Surrogate-model predictions

Task: estimate the ML-estimated r2SCAN+rVV10 result for Cmcm KCuO2(010) with a Cmcm CaTi2O4(001) overlayer (remark: this method failed a lab check: work of separation).
Answer: work of separation per unit area 2.19 J m⁻²

Q: What does ML-estimated r2SCAN+rVV10 give for Pbam Pb3O4(110) with a P63/mmc MnTe(10-10) overlayer?
A: The work of separation per unit area is 0.35 J m⁻².

Q: What does ML-estimated r2SCAN+rVV10 give for P21/m ZrS3(001) with a Fm-3m Na2S(110) overlayer?
A: The work of separation per unit area is 0.33 J m⁻².

Task: estimate the ML-estimated r2SCAN+rVV10 result for Pmn21 Cu2HgSiSe4(010) with a Pnma NiGe(001) overlayer (remark: this method failed a lab check: work of separation).
Answer: work of separation per unit area 0.78 J m⁻²